Surrogate-model predictions

When P4/nmm LaSF(001) on Fd-3m ZnGa2O4(100) is calculated with estimated r2SCAN+rVV10, the ideal work of separation (W_sep) is 2.01 J m-2. When a hexagonal Zn (0001)/cubic GaAs (111)B junction is calculated with estimated r2SCAN+rVV10 (remark: this method failed a lab check: work of separation), the ideal work of separation (W_sep) is 1.28 J m-2. When an orthorhombic YGe (010)/CrB-type NiB (010) junction is calculated with estimated r2SCAN+rVV10, the ideal work of separation (W_sep) is 2.42 J m-2. We ran estimated r2SCAN+rVV10 on P21/m Ir4Si5(001) on Fm-3m MgS(100) (remark: this method failed a lab check: work of separation) and found that its ideal work of separation (W_sep) is 0.81 J m-2. When the B-terminated aluminium diboride-structured MgB2 (10−14)/Sc (0001) interface is calculated with estimated r2SCAN+rVV10 (remark: this method has passed no lab check, and failed one on pairs that react), the separation work is 2.92 J m-2. When a tetragonal Nb3Si2 (100)/wolframite-type InNbO4 (11-1) junction is calculated with estimated r2SCAN+rVV10 (remark: this method failed a lab check: work of separation), the ideal work of separation (W_sep) is 2.55 J m-2. We ran estimated r2SCAN+rVV10 on the C40-structured NbSi2 (11−21)/Pt (111) interface (remark: this method has passed no lab check, and failed one on pairs that react) and found that its separation work is 4.74 J m-2. When Fm-3m Cu(100) on Cmcm FeAl6(001) is calculated with estimated r2SCAN+rVV10, the ideal work of separation (W_sep) is 2.93 J m-2. When an orthorhombic NiSi (111)/trigonal SrMg2N2 (0001) junction is calculated with estimated r2SCAN+rVV10 (remark: this method failed a lab check: work of separation), the ideal work of separation (W_sep) is 2.07 J m-2. When a rhombohedral perovskite LaCuO3 (01-12)/CuAu-I-type MnPt (001) junction is calculated with estimated r2SCAN+rVV10, the ideal work of separation (W_sep) is 5.68 J m-2. We ran estimated r2SCAN+rVV10 on the FeSi-structured CoSi (001)/Pt3Sn (111) interface (remark: this method has passed no lab check, and failed one on pairs that react) and found that its separation work is 3.29 J m-2. We ran estimated r2SCAN+rVV10 on C2/m TaAs2(10-1) on Fm-3m Co2FeAl(111) and found that its ideal work of separation (W_sep) is 3.17 J m-2. We ran estimated r2SCAN+rVV10 on a face-centered cubic Al (110)/cubic LaRu2 (100) junction and found that its ideal work of separation (W_sep) is 3.76 J m-2. When an orthorhombic CaZrO3 (100)/cubic Rb2S (110) junction is calculated with estimated r2SCAN+rVV10, the ideal work of separation (W_sep) is 0.89 J m-2. We ran estimated r2SCAN+rVV10 on a cubic YIr2 (111)/orthorhombic YAlO3 (110) junction (remark: this method failed a lab check: work of separation) and found that its ideal work of separation (W_sep) is 2.2 J m-2. When a tetragonal Pt2Si (100)/orthorhombic PtSi (011) junction is calculated with estimated r2SCAN+rVV10, the ideal work of separation (W_sep) is 2.58 J m-2. We ran estimated r2SCAN+rVV10 on a face-centered cubic Au (100)/hexagonal MgB2 (10-11) junction and found that its ideal work of separation (W_sep) is 2.43 J m-2. We ran estimated r2SCAN+rVV10 on I-43m Pd16S7(110) on Immm RbO(011) (remark: this method failed a lab check: work of separation) and found that its ideal work of separation (W_sep) is 0.82 J m-2. We ran estimated r2SCAN+rVV10 on a hexagonal NbN (10-10)/orthorhombic YGe3 (010) junction and found that its ideal work of separation (W_sep) is 2.67 J m-2. We ran estimated r2SCAN+rVV10 on a monoclinic TaSe3 (001)/orthorhombic ScAlO3 (100) junction (remark: this method failed a lab check: work of separation) and found that its ideal work of separation (W_sep) is 0.63 J m-2. When the scheelite-structured SrMoO4 (001)/Sr (111) interface is calculated with estimated r2SCAN+rVV10 (remark: this method failed a lab check: a work of adhesion's change between two substrates), the separation work is 0.9 J m-2. We ran estimated r2SCAN+rVV10 on an orthorhombic La3TaO7 (001)/cubic BaF2 (111) junction and found that its ideal work of separation (W_sep) is 0.91 J m-2. We ran estimated r2SCAN+rVV10 on Pm-3m TmTl(111) on Cmcm ScGe2(010) and found that its ideal work of separation (W_sep) is 2.25 J m-2. We ran estimated r2SCAN+rVV10 on a tetragonal Nb21S8 (100)/monoclinic NbAs2 (10-1) junction and found that its ideal work of separation (W_sep) is 2.56 J m-2.